1. Si5O2N2 (space group P21): ML-DFT (r2SCAN) effective hole mass along the crystallographic c axis 1.16 m₀
2. NaCaPO4 (space group Cmcm): ML-DFT (r2SCAN) effective hole mass along the crystallographic c axis 3.4 m₀
3. BiAgCs4Te2Se4S4 (space group Pm): ML-r2SCAN+rVV10 effective hole mass along the crystallographic c axis 0.92 m₀
4. Ba2MnS3 (space group Cmcm): ML-r2SCAN+rVV10 effective hole mass along the crystallographic c axis 2.82 m₀
5. PaPO5 (space group C2/c): ML-DFT (r2SCAN) effective hole mass along the crystallographic c axis 1.84 m₀
6. CrInSbO6 (space group P42nm): ML-r2SCAN+U effective hole mass along the crystallographic c axis 5.3 m₀
7. TaRhMnO6 (space group P42nm): ML-r2SCAN+U effective hole mass along the crystallographic c axis 6.2 m₀
8. CsLiO (space group Pnma): ML-DFT (r2SCAN) effective hole mass along the crystallographic c axis 7.6 m₀
9. Sn2SeO3 (space group Pmn21): ML-r2SCAN+rVV10 effective hole mass along the crystallographic c axis 2.81 m₀
10. BeSiP2 (space group Pna21): ML-r2SCAN+rVV10 effective hole mass along the crystallographic c axis 0.70 m₀
11. LiAgSr2Br6 (space group R3): ML-r2SCAN+rVV10 effective hole mass along the crystallographic c axis 4.2 m₀
12. RbPS4C4N4 (space group P21212): ML-DFT (r2SCAN) effective hole mass along the crystallographic c axis 11.3 m₀